Within ML-DFT-HSE06, Yb2Mn2Al2In5H5 (P3m1) is found to have an estimated band-gap energy of 0.0 eV.

Sr$_{2}$ZnF$_{6}$ (Cmce, No. 64) was studied in ML-DFT-HSE06, where its estimated band-gap energy equals 7.3 eV.

YInSe3 (Pm-3m) was studied in ML-evGW0, where its estimated band-gap energy equals 0.9 eV.

AgMoO$_{3}$F (P2$_{1}$/m, No. 11) was studied in ML-DFT-HSE06, where its estimated band-gap energy equals 3.2 eV.

Within ML-DFT-HSE06, CHN$_{5}$Se$_{2}$ (P2$_{1}$, No. 4) is found to have an estimated band-gap energy of 3.0 eV.

SmInS$_{3}$ (Pmc2$_{1}$, No. 26) was studied in ML-DFT-HSE06 (remark: 4f levels left out), where its estimated band-gap energy equals 2.2 eV.

In$_{4}$Se$_{3}$S (Cmmm, No. 65) was studied in ML-DFT-HSE06, where its estimated band-gap energy equals 0.0 eV.

LaHfSbO5 (P2/m) was studied in ML-DFT-HSE06, where its estimated band-gap energy equals 3.4 eV.

Within ML-HSE06+D3, Fr2LiGaP2 (Pmma) is found to have an estimated band-gap energy of 1.4 eV.

Within ML-DFT-HSE06, TlCaCl (Cmcm, No. 63) is found to have an estimated band-gap energy of 0.0 eV.

Within an ML model of an optimally tuned hybrid with spin-orbit coupling, Ag$_{14}$BSe$_{7}$O$_{29}$ (P2$_{1}$, No. 4) is found to have an estimated band-gap energy of 2.2 eV.

CsRb2V3O8 (R32) was studied in ML-DFT-HSE06, where its estimated band-gap energy equals 2.9 eV.

AlSb (P63mc) was studied in ML-HSE06+D3, where its estimated band-gap energy equals 1.6 eV.

AgAlTe$_{2}$ (C2/c, No. 15) was studied in ML-DFT-HSE06, where its estimated band-gap energy equals 1.8 eV.

C16H6F10As2 (P-1) was studied in ML-DFT-HSE06, where its estimated band-gap energy equals 3.9 eV.

Within ML-DFT-HSE06, La$_{8}$CrMn$_{7}$O$_{32}$ (P1, No. 1) is found to have an estimated band-gap energy of 2.4 eV.